Estimates from a network trained on simulations for possibly hypothetical materials (not simulated directly):

[ML-r²SCAN] Ca8Ga2Sn (P-1): bulk modulus B = 27.6 GPa
[ML-r²SCAN+U] Nd2MgFeO6 (P2_1/c): bulk modulus B = 162 GPa